These calculated values have been blurred a little, so none is exact.

The approximate r²SCAN prediction for the migration barrier (in all three dimensions) of vacancy-assisted diffusion of substitutional Ag on Al sites in aluminum (Al) is 0.34 eV.
The table lists the approximate r²SCAN migration barrier (in all three dimensions) for Si migration by the interstitial mechanism in BAs (F-43m, zinc-blende, charge 0) as 1.9 eV.
Modelling Co interstitial migration in cuprite cuprous oxide (#224, q=+1, unpaired electrons: 2) (remark: The search reached its limit of time before it had tried every likely hop, so a lower path is likelier than usual) with approximate HSE, one finds that the migration barrier (in all three dimensions) is about 0.54 eV.
This section concerns Cl interstitial migration in bixbyite indium oxide (#206, q=-1), whose migration barrier (in all three dimensions) in approximate r²SCAN is about 1.49 eV.
The migration barrier (along [0 0 1]) obtained with approximate r²SCAN for N migration by the vacancy mechanism in HfO2 (Pca21, polar orthorhombic, on O's site, paired with a vacancy of O, charge +1) is about 1.5 eV.
In approximate r²SCAN, the migration barrier (in all three dimensions) associated with Ge interstitial migration in zinc telluride (ZnTe) (q=0) (remark: The lowest form's or the saddle's largest moves, in the smaller cell and then in HSE06, add up to over 0.8 Å, so HSE06's value is less sure) is 0.2 eV.
Result for S migration by the vacancy mechanism in GeO2 (P3121, α-quartz, on O's site, paired with a vacancy of O, charge 0) (remark: The program warned of excitonic_instability at the lowest form or on the highest hop, so an electronic state may not be the lowest; At the highest saddle the closed shell isn't the lowest electronic state), approximate r²SCAN level, migration barrier (along [0 0 1]): 3.1 eV.
The approximate r²SCAN value of the migration barrier (in all three dimensions) for vacancy-assisted diffusion of substitutional Cr on Mo sites in molybdenum (Mo) is about 1.38 eV.
Approximate r²SCAN | In interstitial migration in zinc-blende boron arsenide (#216, q=+1) (remark: In r2SCAN another form that isn't compact lies up to 0.4 eV below the one that the barrier counts from) | migration barrier (at least along [1 0 0]) | about 2.07 eV
At the approximate r²SCAN level, the migration barrier (in all three dimensions) for Ti interstitial migration in α-quartz germanium dioxide (#152, q=+2) (remark: At the highest saddle the closed shell isn't the lowest electronic state) is about 2.35 eV.
This section concerns vacancy-assisted diffusion of substitutional Al on Ti sites in hcp titanium (#194), whose migration barrier (within the (0 0 1) plane) in approximate r²SCAN is about 1.52 eV.
Checked the approximate HSE migration barrier (along [0 1 0]) for Cl interstitial migration in β-gallium oxide (#12, q=+1) and got 0.17 eV.
The entry for Co interstitial migration in aluminum nitride (AlN) (q=+1, unpaired electrons: 2) records the approximate HSE migration barrier (within the (0 0 1) plane) as 1.62 eV.
Q: What is the approximate r²SCAN migration barrier (in all three dimensions) for B migration by the interstitial mechanism in Ni (Fm-3m, fcc)? A: 1.46 eV.
